{"compound": "amorphous Si12.8Na9Ta6.6W6.2O65.3", "method": "ML-r²SCAN+rVV10", "remark": "a learned potential made the glass", "energy of formation [eV/atom]": -2.70}
{"compound": "amorphous TeS (atomic ratio Te:S = 35:65)", "method": "ML-r²SCAN+rVV10", "remark": "a learned potential made the glass", "energy of formation [eV/atom]": 0.12}
{"compound": "amorphous FeNiCoZr (atomic ratio Fe:Ni:Co:Zr = 32:31:19:18)", "method": "ML-DFT (r2SCAN)", "remark": "a learned potential made the glass", "energy of formation [eV/atom]": -0.07}
{"compound": "amorphous In22Se78", "method": "ML-r²SCAN+rVV10", "remark": "a learned potential made the glass", "energy of formation [eV/atom]": -0.25}
{"compound": "amorphous As28Hf17Se48S7", "method": "ML-r²SCAN+rVV10", "remark": "a learned potential made the glass", "energy of formation [eV/atom]": -0.58}
{"compound": "amorphous Nb77H14Zr9 at 2.522 g/cm³", "method": "ML-r²SCAN+rVV10", "remark": "a learned potential made the glass", "energy of formation [eV/atom]": 0.19}
{"compound": "amorphous Al15.6Si14.1Ca9.4O60.9", "method": "ML-r²SCAN+rVV10", "remark": "a learned potential made the glass", "energy of formation [eV/atom]": -3.19}
{"compound": "amorphous SiSbTeSe (atomic ratio Si:Sb:Te:Se = 35:15:12:38)", "method": "ML-r²SCAN+rVV10", "remark": "a learned potential made the glass", "energy of formation [eV/atom]": -0.16}
{"compound": "amorphous Hf16.2Ti11.4Y6.9O65.5", "method": "ML-r²SCAN+rVV10", "remark": "a learned potential made the glass", "energy of formation [eV/atom]": -3.65}
{"compound": "amorphous FeCoHfB (atomic ratio Fe:Co:Hf:B = 49:10:9:32)", "method": "ML-DFT (r2SCAN)", "remark": "a learned potential made the glass", "energy of formation [eV/atom]": -0.09}
{"compound": "amorphous Co–Fe–Ta–B (39 at.% Co, 26 at.% Fe, 11 at.% Ta and 24 at.% B)", "method": "ML-DFT (r2SCAN)", "remark": "a learned potential made the glass", "energy of formation [eV/atom]": -0.03}
{"compound": "amorphous Al31.5Si5.5Sr2.4O60.6", "method": "ML-r²SCAN+rVV10", "remark": "a learned potential made the glass", "energy of formation [eV/atom]": -3.19}
{"compound": "amorphous Ti24Se24Te25S27", "method": "ML-r²SCAN+rVV10", "remark": "a learned potential made the glass", "energy of formation [eV/atom]": -0.70}
{"compound": "amorphous Sb6Se88S6", "method": "ML-r²SCAN+rVV10", "remark": "a learned potential made the glass", "energy of formation [eV/atom]": 0.07}
{"compound": "amorphous Al30.5Mg11.9O57.6", "method": "ML-r²SCAN+rVV10", "remark": "a learned potential made the glass", "energy of formation [eV/atom]": -3.16}
{"compound": "amorphous Zr18Ge15.3O66.7", "method": "ML-r²SCAN+rVV10", "remark": "a learned potential made the glass", "energy of formation [eV/atom]": -2.76}
{"compound": "amorphous Hf39W32La25Ca4 oxide", "method": "ML-r²SCAN+rVV10", "remark": "a learned potential made the glass", "energy of formation [eV/atom]": -3.18}
{"compound": "amorphous Si23.4B10.5Al6.5O34.6N25.1", "method": "ML-r²SCAN+rVV10", "remark": "a learned potential made the glass", "energy of formation [eV/atom]": -2.03}
{"compound": "amorphous GeSeS (atomic ratio Ge:Se:S = 32:25:43)", "method": "ML-r²SCAN+rVV10", "remark": "a learned potential made the glass", "energy of formation [eV/atom]": -0.24}
{"compound": "amorphous Al23.1Si11Ga3.8O62.2", "method": "ML-r²SCAN+rVV10", "remark": "a learned potential made the glass", "energy of formation [eV/atom]": -2.99}
{"compound": "amorphous AsSbSe (atomic ratio As:Sb:Se = 48:23:29)", "method": "ML-r²SCAN+rVV10", "remark": "a learned potential made the glass", "energy of formation [eV/atom]": 0.02}
{"compound": "amorphous GeAsTeSe (atomic ratio Ge:As:Te:Se = 31:27:12:30)", "method": "ML-r²SCAN+rVV10", "remark": "a learned potential made the glass", "energy of formation [eV/atom]": -0.02}
{"compound": "amorphous Si20.8Zr5.5B4.4Ti3.4O65.9", "method": "ML-r²SCAN+rVV10", "remark": "a learned potential made the glass", "energy of formation [eV/atom]": -3.04}
{"compound": "amorphous AsTeSe (atomic ratio As:Te:Se = 17:23:60)", "method": "ML-r²SCAN+rVV10", "remark": "a learned potential made the glass", "energy of formation [eV/atom]": 0.06}